Surrogate-model predictions

## Ba(110)/Mo-terminated Mo$_{3}$Si(110) stack
ML-r²SCAN+rVV10 results
remark: this method has passed no lab check, and failed one on pairs that react
work of interfacial separation per unit area: 2.3 J m⁻²

## ZrPtGe(100) (Pnma)/Bi$_{2}$OS$_{2}$(001) (P4/nmm) junction
ML-r²SCAN+rVV10 results
remark: this method failed a lab check: work of separation
interface separation energy: 2.9 J m⁻²

## P63/mcm Zr5Al3C(10-10) on I4/mcm Mo2B(001)
ML-r²SCAN+rVV10 results
interface separation energy: 4.2 J m⁻²

## TaMoN(001) (P4/nmm)/Bi$_{2}$GeTe$_{4}$(0001) (R$\bar{3}$m) junction
ML-r²SCAN+rVV10 results
remark: this method failed a lab check: work of separation
interface separation energy: 0.7 J m⁻²

## YB$_{2}$(10$\bar{1}$1) (P6/mmm)/CdTe(111)B (F$\bar{4}$3m) junction
ML-r²SCAN+rVV10 results
remark: this method failed a lab check: work of separation
interface separation energy: 1.4 J m⁻²

## Pm-3n Mo3Ge(100) on P63/mmc VP(10-10)
ML-r²SCAN+rVV10 results
interface separation energy: 3.3 J m⁻²

## CoGa(110) (Pm$\bar{3}$m)/BaTiF$_{6}$(11$\bar{2}$0) (R$\bar{3}$m) junction
ML-r²SCAN+rVV10 results
remark: this method failed a lab check: work of separation
interface separation energy: 0.4 J m⁻²

## PtTe(0001) (R$\bar{3}$m)/Ti$_{2}$InN(0001) (P6$_{3}$/mmc) junction
ML-r²SCAN+rVV10 results
interface separation energy: 2.6 J m⁻²